Machine-learning estimates, not calculations

According to estimated r2SCAN+rVV10, P4/mbm V3B2(100) on Pnnm PtGe2(110) has a work of separation of 3.59 J/m².
At the estimated r2SCAN+rVV10 level, the AuSn4(001)/Nb(110) interface shows a work of separation of 2.77 J/m².